ML estimates:

ML-r2SCAN+rVV10 gives Pt(111)/BaTe(100) (remark: this method failed a lab check) a work of separation of 1.59 J/m².

ML-r2SCAN+rVV10 predicts that WSi2(001)/Ta2O5(100) (remark: this method failed a lab check) has a work of separation of 1.52 J/m².

ML-r2SCAN+rVV10 gives F-43m ScAuSn(100) on R-3m RbHoS2(11-20), fit 2 (remark: this method failed a lab check) a work of separation of 0.86 J/m².

ML-r2SCAN+rVV10 gives Pnma GeSe(100) on F-43m BAs(110) (remark: this method failed a lab check) a work of separation of 0.57 J/m².

ML-r2SCAN+rVV10 gives Fm-3m TaN(100) on I4/mmm TiGa3(001) (remark: this method failed a lab check) a work of separation of 2.52 J/m².

ML-r2SCAN+rVV10 predicts that LaSe(100)/Ba2Nb5O9(001) (remark: this method failed a lab check) has a work of separation of 1.45 J/m².

ML-r2SCAN+rVV10 gives GeS(001)/hexagonal MoTe2(0001) (remark: this method failed a lab check) a work of separation of 0.29 J/m².

ML-r2SCAN+rVV10 gives TiH2(101)/NbAs(001) (remark: this method failed a lab check) a work of separation of 3.36 J/m².

ML-r2SCAN+rVV10 predicts that trigonal La2O3(0001)/Mg2PN3(100) (remark: this method failed a lab check) has a work of separation of 1.26 J/m².

ML-r2SCAN+rVV10 predicts that GaSb(110)/CsO(013) (remark: this method failed a lab check) has a work of separation of 0.31 J/m².

ML-r2SCAN+rVV10 predicts that Sc4C3(110)/YScO3(001), lattice match 2 (remark: this method failed a lab check) has a work of separation of 2.34 J/m².

ML-r2SCAN+rVV10 gives Na(100)/PdHg(111), lattice match 4 (remark: this method failed a lab check) a work of separation of 1.39 J/m².

ML-r2SCAN+rVV10 predicts that WC(10-10)/La4O4Se3(100) (remark: this method failed a lab check) has a work of separation of 1.02 J/m².

ML-r2SCAN+rVV10 predicts that Pm-3m HfRu(100) on F-43m BAs(110), fit 3 (remark: this method failed a lab check) has a work of separation of 3.34 J/m².

ML-r2SCAN+rVV10 predicts that orthorhombic perovskite BaTiO3(100)/Bi2Te3(0001), lattice match 2 (remark: this method failed a lab check) has a work of separation of 0.37 J/m².

ML-r2SCAN+rVV10 gives V2AlC(0001)/BeSiN2(010) (remark: this method failed a lab check) a work of separation of 3.41 J/m².